Approximate values from a learned model for real and hypothetical materials (not calculations).

According to ML-r²SCAN+rVV10 with HSE06 band edges, hexagonal GaN(10$\bar{1}$0)/trigonal La$_2$O$_3$(0001) has a valence offset (film less substrate) of 1.00 eV.

At the ML-r²SCAN level, MnFe5 (space group P-62m) shows a plasma frequency of 4.86 eV.

At the ML-HSE06 + spin-orbit coupling level, In0.1875Ga0.8125As/Al0.1875Ga0.8125As0.5625Sb0.4375 on GaP(001) (remark: this method failed a lab check) shows an electron barrier from the first layer into the second of 0.08 eV.

According to ML-HSE06, InAlP$_2$O$_8$ (space group C2/m) has a static dielectric constant of 8.5.

At the ML-r²SCAN+rVV10 with HSE06 band edges level, the TiSe$_2$–1L-ZrS$_2$ interface (remark: this method failed a lab check) shows an electron barrier of 0.48 eV.

At the ML-r²SCAN+rVV10 level, C$_{32}$H$_{32}$S$_2$O$_4$Zn (space group C2) shows a mean electron effective mass of 8.0 electron masses.

According to ML-r²SCAN, the AgGeF$_5$(010) surface (space group P$\bar{1}$) (from the bulk band edges) has an ionization potential of 7.45 eV.

At the ML-r²SCAN level, amorphous La43Y24Si23Al10 oxynitride with 31% N (remark: a learned potential made the glass) shows an estimated gap with tail states of 2.94 eV.

According to ML-r²SCANh, MnZr$_3$Pb$_4$O$_{12}$ (space group Pm) has a static dielectric constant of 59.2.

At the ML-HSE06 level, Nd2TiVO6 (space group C2/c) (remark: 4f levels left out) shows an estimated band gap of 1.63 eV.

At the ML-r²SCAN+rVV10 with HSE06 band edges level, NaInSe$_2$(01$\bar{1}$2)/Sb$_2$S$_3$(100) shows a valence offset (film less substrate) of -0.52 eV.

At the ML-r²SCAN with HSE06's shift level, amorphous Ge20Se69Te11 (remark: a learned potential made the glass; this method failed a lab check) shows an estimated Tauc gap of 1.48 eV.

At the ML-r²SCAN+rVV10 with HSE06 band edges level, Pnnm CrB4(101) on F-43m AlAs(110) (remark: this method failed a lab check) shows an electron barrier of 0.64 eV.

At the ML model of the study of a defect (r²SCAN, against HSE06's band edges, with one trapped carrier's self-interaction removed) level, a Te$_\text{i}$ center in TiSrO$_3$ (space group Pm$\bar{3}$m) (remark: further charges may be stable) shows a defect's formation energy in mid-gap, under the growth that favours it of 5.87 eV.

At the ML-r²SCAN+rVV10 with HSE06 band edges level, a NiSi$_2$(111) contact on AgScO$_2$(01$\bar{1}$2) (remark: this method failed a lab check) shows an electron barrier of 0.94 eV.

At the ML-r²SCAN+rVV10 with HSE06 band edges level, Dy replacing Ag in Na3AgS2 (space group Ibam) (remark: further charges may be stable; 4f levels left out) shows a transition level above valence band (0/-1) of 2.85 eV.

At the ML-r²SCAN level, a-SiO$_2$ covered by AlHf (remark: a learned potential made the glass) shows a unrelaxed work of separation of 1.64 J/m².

According to ML-r²SCAN+rVV10, potassium hexabromotitanate (K2TiBr6) (space group P-31m) has a mean electron effective mass of 6.0 electron masses.

At the ML-r²SCAN with HSE06 band edges level, K on Ba's site in Ba2InO3F (space group P4/nmm) (in the growth that favours it most) (remark: further charges may be stable) shows a formation energy with Fermi level in mid gap of -0.18 eV.

At the ML-r²SCAN+rVV10 level, a-Sb$_{34}$In$_{37}$Se$_{29}$ (remark: a learned potential made the glass) shows a density of 6.03 g/cm³.

At the ML-HSE06 + spin-orbit coupling level, the junction between Al$_{0.125}$Ga$_{0.875}$As$_{0.5625}$Sb$_{0.4375}$ and In$_{0.1875}$Al$_{0.5}$Ga$_{0.3125}$P$_{0.1875}$Sb$_{0.8125}$, pseudomorphic on GaP(001) (remark: this method failed a lab check) shows a hole barrier from the first layer into the second of -0.25 eV.

According to ML-G0W0 with spin-orbit coupling, CuSb$_3$P$_6$O$_{24}$ (space group R3) has an estimated band gap of 3.96 eV.

According to ML-r²SCAN, a Zn contact to AlN(0001) has an interface energy of 1.66 J/m².

According to ML-r²SCAN+rVV10, bilayer BiPS3 (remark: this method failed a lab check) has a work of separation of 0.249 J/m².

At the ML-r²SCAN level, VTiTbN$_4$ (space group P2$_1$/c) shows a formation energy of -1.51 eV per atom.

At the ML-r²SCAN and r²SCAN+rVV10 level, ordered Cs0.5Na0.5Cl (space group P4/nmm, no. 129) shows an electronic permittivity of 2.44.

According to ML-PBEsol, the SnY$_4$S$_2$(110) surface (space group I$\bar{4}$2d) has a surface energy of 0.99 J/m².

According to an ML model of a dielectric-dependent hybrid + spin-orbit coupling, YLuO3/PbHfO3 on CaHfO3(001) (remark: this method failed a lab check) has an electron barrier from the first layer into the second of -2.90 eV.

According to ML-HSE06, NdS$_2$ (space group P4/nmm) (remark: 4f levels left out) has an estimated band gap of 0.00 eV.

According to ML-r²SCAN with HSE06 band edges, a Cr$_3$Ge contact to α-Ga$_2$O$_3$(0001) (remark: this method failed a lab check) has an electron barrier of 0.97 eV.

According to ML-r²SCAN, VCaN$_2$ (space group Cc) has a formation energy of -1.27 eV per atom.

At the ML-r²SCAN with HSE06's shift level, a-Ba$_{0.6}$Zr$_{0.4}$O$_{0.95}$N$_{0.3}$ (remark: a learned potential made the glass; this method failed a lab check) shows an estimated Tauc gap of 3.24 eV.